Rough figures, taken from calculations and perturbed at random.

The approximate r²SCAN functional places the top of the highest hop in which the guest moves for diffusion of the C_N-V_N complex in zinc-blende boron nitride (F-43m, cubic, q=0) at 6.80 eV.
Turning to Zn migration by the vacancy mechanism in BeO (P63mc, wurtzite, on Be's site, paired with a vacancy of Be, charge -2), the approximate r²SCAN top of the highest hop in which the guest moves amounts to 1.18 eV.
With the approximate r²SCAN functional, the top of the highest hop in which the guest moves for diffusion of the In_Zn-V_Zn complex in zinc telluride (q=-1) works out to about 0.71 eV.
For reference, the approximate r²SCAN top of the highest hop in which the guest moves for diffusion of the Ni_Zr-V_Zr complex in rock-salt zirconium nitride (Fm-3m, cubic) is 2.79 eV.
Approximate r²SCAN puts the top of the highest hop in which the guest moves for diffusion of the Ca_Y-V_Y complex in bixbyite yttria (Ia-3, cubic, q=-4) (remark: The guest and the vacancy have formal charges of one sign, so they may repel, and be kept together only by the definition) at 2.1 eV.
This section concerns Sn migration by the vacancy mechanism in InP (F-43m, zinc-blende, on In's site, paired with a vacancy of In, charge -2), whose top of the highest hop in which the guest moves in approximate HSE06 is 1.77 eV.
When diffusion of the Mg_Ti-V_Ti complex in anatase titanium dioxide (I41/amd, tetragonal, q=-6) (remark: The guest and the vacancy have formal charges of one sign, so they may repel, and be kept together only by the definition) is treated with approximate HSE06, the top of the highest hop in which the guest moves is 1.73 eV.
Note that the approximate r²SCAN top of the highest hop in which the guest moves for diffusion of the Ag_Co-V_Co complex in fluorite-type cobalt disilicide (Fm-3m, cubic) is about 2.47 eV.
For diffusion of the Mo_Nb-V_Nb complex in niobium, the top of the highest hop in which the guest moves expected from approximate r²SCAN is about 1.0 eV.
Turning to Au migration by the vacancy mechanism in Ni (Fm-3m, fcc, on Ni's site, paired with a vacancy of Ni), the approximate r²SCAN top of the highest hop in which the guest moves amounts to 1.31 eV.
Q: What is the approximate r²SCAN top of the highest hop in which the guest moves for La migration by the vacancy mechanism in HfO2 (P21/c, monoclinic, on Hf's site, paired with a vacancy of Hf, charge -5)? A: 2.82 eV.
For the top of the highest hop in which the guest moves of diffusion of the Hf_Ti-V_Ti complex in rutile titanium dioxide (P42/mnm, tetragonal, q=-4), approximate HSE06 yields about 2.17 eV.
The entry for diffusion of the F_O-V_O complex in θ-aluminum oxide (C2/m, monoclinic, q=+1) (remark: At the highest saddle the closed shell isn't the lowest electronic state) records the approximate r²SCAN top of the highest hop in which the guest moves as about 3.34 eV.
Result for diffusion of the Ni_Ca-V_Ca complex in fluorite-type calcium fluoride (Fm-3m, cubic, q=-2, unpaired electrons: 2), approximate HSE06 level, top of the highest hop in which the guest moves: about 2.06 eV.
The approximate r²SCAN functional places the top of the highest hop in which the guest moves for diffusion of the F_O-V_O complex in monoclinic hafnia (P21/c, monoclinic, q=+1) at 2.3 eV.
